Rough figures, taken from calculations and perturbed at random.

Next is the complex formed by substitutional aluminum on the zirconium site and substitutional nitrogen on the oxygen site in ordered Hf0.5Zr0.5O2 (Pc, ordered mixed crystal), where approximate r2SCAN meta-GGA puts the E_rel (lowest found at r = 4.43 Å, q = -2, zero at the nearest pair) at about -0.05 eV.
We consider the complex formed by substitutional beryllium on the gallium site and substitutional sulfur on the arsenic site in GaAs (gallium arsenide), for which the approximate r2SCAN meta-GGA E_rel (lowest found at r = 4.7 Å, q = 0, zero at the nearest pair) is 0.19 eV.
Question: For the complex formed by substitutional tellurium on the arsenic site and a gallium-site vacancy in CuAu-I ordered In0.5Ga0.5As (ordered mixed crystal), what is the E_rel (lowest found at r = 5.01 Å, q = -2, zero at the nearest pair) in approximate r2SCAN meta-GGA? Answer: about 0.19 eV.
The E_rel (lowest found at r = 3.98 Å, q = -2, zero at the nearest pair) that approximate r2SCAN meta-GGA assigns to the complex formed by substitutional selenium on the sulfur site and substitutional titanium on the molybdenum site in 2H-molybdenum disulfide (P63/mmc) is about 0.11 eV.
Going by approximate r2SCAN meta-GGA, the E_rel (lowest found at r = 4.4 Å, q = -2, zero at the nearest pair) for B on C's site next to Sc on Si's site in 4H-SiC (P63mc) (remark: B_C–Sc_Si can rearrange into a lower defect) should be about -0.77 eV.
With approximate r2SCAN meta-GGA, the E_rel (lowest found at r = 4.09 Å, q = -3, zero at the nearest pair) for C on O's site next to La on Hf's site in HfZrO4 (Pc, an ordered alloy) is about -0.81 eV.
The approximate r2SCAN meta-GGA data give the E_rel (lowest found at r = 4.3 Å, q = +3, zero at the nearest pair) for F on O's site next to a vacancy of O in rutile GeO2 (P42/mnm) as about 0.0 eV.
The short answer is that the approximate r2SCAN meta-GGA E_rel (lowest found at r = 4.47 Å, q = -2, zero at the nearest pair) for Be on Ga's site next to Zn on Ga's site in β-Ga2O3 (C2/m) is about 0.1 eV.
The short answer is that the approximate r2SCAN meta-GGA E_rel (lowest found at r = 4.28 Å, q = +3, zero at the nearest pair) for the complex formed by substitutional niobium on the hafnium site and an oxygen-site vacancy in monoclinic hafnium oxide is about 0.05 eV.
As for the complex formed by substitutional nitrogen on the selenium site and a zinc-site vacancy in ZnSe (zinc selenide) (remark: N_Se–v_Zn can rearrange into a lower defect), the E_rel (lowest found at r = 4.7 Å, q = -3, zero at the nearest pair) with approximate r2SCAN meta-GGA comes out at -0.7 eV.
If you need the E_rel (lowest found at r = 3.8 Å, q = 0, zero at the nearest pair) for the complex formed by substitutional boron on the beryllium site and substitutional lithium on the beryllium site in wurtzite beryllium oxide (P63mc), approximate r2SCAN meta-GGA gives 0.2 eV.
Note on the complex formed by substitutional magnesium on the zinc site and substitutional nitrogen on the oxygen site in ZnO (zinc oxide): E_rel (lowest found at r = 3.23 Å, q = -1, zero at the nearest pair) with approximate r2SCAN meta-GGA is -0.28 eV.
The approximate r2SCAN meta-GGA value of the E_rel (lowest found at r = 4.36 Å, q = +2, zero at the nearest pair) for the complex formed by substitutional arsenic on the silicon site and substitutional arsenic on the silicon site in 4H-silicon carbide is about 0.0 eV.
Property: E_rel (lowest found at r = 3.56 Å, q = 0, zero at the nearest pair); system: the complex formed by substitutional calcium on the aluminum site and substitutional chlorine on the oxygen site in α-alumina; approximate r2SCAN meta-GGA value: 0.70 eV.
The approximate r2SCAN meta-GGA E_rel (lowest found at r = 3.57 Å, q = -1, zero at the nearest pair) for Ba on Hf's site next to F on O's site in monoclinic HfO2 (P21/c) is 0.59 eV.
Checked the approximate r2SCAN meta-GGA E_rel (lowest found at r = 4.3 Å, q = 0, zero at the nearest pair) for the complex formed by substitutional fluorine on the oxygen site and substitutional nitrogen on the oxygen site in rutile germanium dioxide and got 0.29 eV.
The approximate r2SCAN meta-GGA result for the E_rel (lowest found at r = 4.28 Å, q = 0, zero at the nearest pair) of the complex formed by substitutional calcium on the hafnium site and an oxygen-site vacancy in monoclinic hafnium oxide (P21/c) is 1.11 eV.
Q: What is the approximate r2SCAN meta-GGA E_rel (lowest found at r = 4.37 Å, q = -2, zero at the nearest pair) for the complex formed by substitutional calcium on the aluminum site and substitutional magnesium on the aluminum site in AlN (aluminum nitride)? A: about -0.57 eV.
